Estimates, from a fitted model

# ML-estimated refraction index; ML-estimated high-frequency dielectric constant
Ge1 O4 Ti1 | 2.3 5.1
Cu3 I2 O8 P2 Pb1 (Ibam, No. 72) | 2.1 4.1
Rb3 S3 Sb1 | 2.0 3.7
F3 H4 Mg1 N1 | 1.4 1.9
Nd0.5Y0.5PNO2 | 2.0 3.9
Rb2ZnBr4(H2O)2 | 1.6 2.6
Bi1 La1 O3 (Pnma, No. 62) | 2.4 5.4
ordered CsI0.5Br1.5 | 1.8 3.1
Bi2 Br12 Cs4 Mn1 | 2.0 4.1
B1 F3 H4 Mn1 | 1.4 2.2
KAgP2C2 | 2.0 3.7
Be2 O12 Rb2 S3 | 1.5 2.3
F1 O3 Rb2 V1 | 1.7 2.8
KZnCl3 | 1.6 2.7
Fe2 O12 Sn3 Sr3 | 2.0 4.0
B3 Ba4 Dy1 O10 | 1.8 3.1
Zr0.8Re0.2Br3.23 | 2.1 4.2
Cd1 O3 Ru1 | 3.0 10
K6Na2Mo4SO19 | 1.7 2.8
Ca3 Ga2 H12 O12 | 1.6 2.7
F2 O1 | 1.5 2.5
Rb2NaGdF6 | 1.4 2.1
As3 Bi4 Ge3 La3 O24 | 2.0 4.2
Ba1 Li4 O6 Te1 | 1.8 3.3
Cl5 Gd1 Rb2 | 1.6 2.7
Mg2ZnSi2O7 | 1.6 2.6
Bi1 Cs1 Mo2 O8 | 2.0 4.1
F6 H8 Mn1 N2 | 1.4 2.1
cesium cadmium triiodide | 2.0 3.9
K1 Sc1 Te2 | 2.9 6.8
Nb0.2Ta0.8FeO4 (I41/amd, No. 141) | 2.4 5.5
Al1 Be1 Ge1 H1 O5 | 1.7 2.9